| crystal | theory | remark | result |
|---|---|---|---|
| β-Ga$_{1.5}$Al$_{0.5}$O$_3$/β-Al$_{1.25}$In$_{0.5}$Ga$_{0.25}$O$_3$ heterojunction, pseudomorphic on β-Al$_{0.75}$Ga$_{1.25}$O$_3$(010) | an ML model of a dielectric-dependent hybrid + spin-orbit coupling | this method failed a lab check | barrier height for electrons going from β-Al$_{0.5}$Ga$_{1.5}$O$_3$ to β-Al$_{1.25}$In$_{0.5}$Ga$_{0.25}$O$_3$ -0.18 eV |
| β-Ga$_{1.25}$Al$_{0.75}$O$_3$/β-Al$_{0.25}$In$_{0.25}$Ga$_{1.5}$O$_3$ heterojunction, pseudomorphic on β-Al$_{0.5}$Ga$_{1.5}$O$_3$($\bar{2}$01) | an ML model of a dielectric-dependent hybrid + spin-orbit coupling | this method failed a lab check | barrier height for electrons going from β-Al$_{0.75}$Ga$_{1.25}$O$_3$ to β-Al$_{0.25}$In$_{0.25}$Ga$_{1.5}$O$_3$ -0.52 eV |
| NaSbO$_3$/PbGeO$_3$ heterojunction, pseudomorphic on AgNbO$_3$(001) | an ML model of a dielectric-dependent hybrid + spin-orbit coupling | this method failed a lab check | barrier height for electrons going from NaSbO$_3$ to PbGeO$_3$ -0.89 eV |
| β-In$_{0.5}$Al$_{1.5}$O$_3$/β-AlGaO$_3$ heterojunction, pseudomorphic on β-Al$_{0.5}$In$_{0.5}$GaO$_3$($\bar{2}$01) | an ML model of a dielectric-dependent hybrid + spin-orbit coupling | this method failed a lab check | barrier height for electrons going from β-Al$_{1.5}$In$_{0.5}$O$_3$ to β-AlGaO$_3$ -0.28 eV |
| NaNb$_{0.75}$Ta$_{0.25}$O$_3$/SrTiO$_3$ heterojunction, pseudomorphic on CaTiO$_3$(001) | an ML model of a dielectric-dependent hybrid + spin-orbit coupling | this method failed a lab check | barrier height for electrons going from NaTa$_{0.25}$Nb$_{0.75}$O$_3$ to SrTiO$_3$ 0.28 eV |
| Sr$_{0.5}$Ba$_{0.5}$HfO$_3$/LaIn$_{0.25}$Sc$_{0.75}$O$_3$ heterojunction, pseudomorphic on SrTiO$_3$(001) | an ML model of a dielectric-dependent hybrid + spin-orbit coupling | this method failed a lab check | barrier height for electrons going from Ba$_{0.5}$Sr$_{0.5}$HfO$_3$ to LaSc$_{0.75}$In$_{0.25}$O$_3$ 1.04 eV |
| YInO$_3$/NaSbO$_3$ heterojunction, pseudomorphic on GdScO$_3$(001) | an ML model of a dielectric-dependent hybrid + spin-orbit coupling | this method failed a lab check | barrier height for electrons going from YInO$_3$ to NaSbO$_3$ -2.70 eV |
| β-AlGaO$_3$/β-In$_{0.5}$Al$_{1.5}$O$_3$ heterojunction, pseudomorphic on β-Al$_{0.75}$Ga$_{1.25}$O$_3$(010) | an ML model of a dielectric-dependent hybrid + spin-orbit coupling | this method failed a lab check | barrier height for electrons going from β-AlGaO$_3$ to β-Al$_{1.5}$In$_{0.5}$O$_3$ -0.40 eV |
| β-Al$_{1.25}$In$_{0.5}$Ga$_{0.25}$O$_3$/β-Al$_{0.25}$In$_{0.5}$Ga$_{1.25}$O$_3$ heterojunction, pseudomorphic on β-Ga$_2$O$_3$(010) | an ML model of a dielectric-dependent hybrid + spin-orbit coupling | this method failed a lab check | barrier height for electrons going from β-Al$_{1.25}$In$_{0.5}$Ga$_{0.25}$O$_3$ to β-Al$_{0.25}$In$_{0.5}$Ga$_{1.25}$O$_3$ -0.71 eV |
| Ag$_{0.5}$K$_{0.5}$NbO$_3$/BaSnO$_3$ heterojunction, pseudomorphic on SrTiO$_3$(001) | an ML model of a dielectric-dependent hybrid + spin-orbit coupling | this method failed a lab check | barrier height for electrons going from K$_{0.5}$Ag$_{0.5}$NbO$_3$ to BaSnO$_3$ 0.22 eV |
| β-Al1.25In0.5Ga0.25O3/β-Al0.75Ga1.25O3 on β-Al0.25Ga1.75O3(001) | an ML model of a dielectric-dependent hybrid + spin-orbit coupling | this method failed a lab check | barrier height for electrons going from β-Al$_{1.25}$In$_{0.5}$Ga$_{0.25}$O$_3$ to β-Al$_{0.75}$Ga$_{1.25}$O$_3$ 0.22 eV |
| PbSnO$_3$/Pb$_{0.5}$Sr$_{0.5}$ZrO$_3$ heterojunction, pseudomorphic on BaSnO$_3$(001) | an ML model of a dielectric-dependent hybrid + spin-orbit coupling | this method failed a lab check | barrier height for electrons going from PbSnO$_3$ to Sr$_{0.5}$Pb$_{0.5}$ZrO$_3$ 1.75 eV |
| Pb$_{0.5}$Ca$_{0.5}$HfO$_3$/SrSn$_{0.25}$Zr$_{0.75}$O$_3$ heterojunction, pseudomorphic on SrZr$_{0.75}$Sn$_{0.25}$O$_3$(001) | an ML model of a dielectric-dependent hybrid + spin-orbit coupling | this method failed a lab check | barrier height for electrons going from Ca$_{0.5}$Pb$_{0.5}$HfO$_3$ to SrZr$_{0.75}$Sn$_{0.25}$O$_3$ 0.37 eV |
| SrSnO$_3$/Sr$_{0.5}$Pb$_{0.5}$Zr$_{0.75}$Sn$_{0.25}$O$_3$ heterojunction, pseudomorphic on Ba$_{0.5}$Ca$_{0.5}$ZrO$_3$(001) | an ML model of a dielectric-dependent hybrid + spin-orbit coupling | this method failed a lab check | barrier height for electrons going from SrSnO$_3$ to Sr$_{0.5}$Pb$_{0.5}$Zr$_{0.75}$Sn$_{0.25}$O$_3$ 1.62 eV |
| Pb$_{0.5}$Sr$_{0.5}$HfO$_3$/LaInO$_3$ heterojunction, pseudomorphic on NdScO$_3$(001) | an ML model of a dielectric-dependent hybrid + spin-orbit coupling | this method failed a lab check | barrier height for electrons going from Sr$_{0.5}$Pb$_{0.5}$HfO$_3$ to LaInO$_3$ 0.23 eV |
| BaTiO$_3$/PbTi$_{0.5}$Sn$_{0.5}$O$_3$ heterojunction, pseudomorphic on YIn$_{0.75}$Lu$_{0.25}$O$_3$(001) | an ML model of a dielectric-dependent hybrid + spin-orbit coupling | this method failed a lab check | barrier height for electrons going from BaTiO$_3$ to PbSn$_{0.5}$Ti$_{0.5}$O$_3$ 0.56 eV |